formula, symmetry, theory, result
BaSiS3, "C2/c, no. 15", ML-r2SCAN+rVV10 and r2SCAN, valence-band Fröhlich constant 4.0
Nb5Ga4, "P63/mcm, no. 193", ML-r²SCAN, C11 313 GPa
Ag3CrCl2F6, "C2/m, no. 12", ML-r2SCAN+U, spin polarisation of the current 93 %
Y3NiAl, "Pnma, no. 62", ML-r²SCAN, slope of ln(magnetic moment) vs. ln(volume) 1.48
CaAc2Fe2O7, I4mm, ML-r2SCAN+U and HSE06, absolute value of the hydrostatic piezoelectric charge coefficient 4.71 pC/N
Si2SbO2F8, Amm2, ML-HSE, estimated smallest valence-to-conduction band separation at the same k-point 2.68 eV
CsSc2Ag3Te5, "Cmcm, no. 63", ML-r2SCAN+rVV10, valence-band separation Ev1 − Ev2 0.111 eV
AlNbO4 (aluminum niobate), "Pnc2, no. 30", ML-r²SCAN, K 205 GPa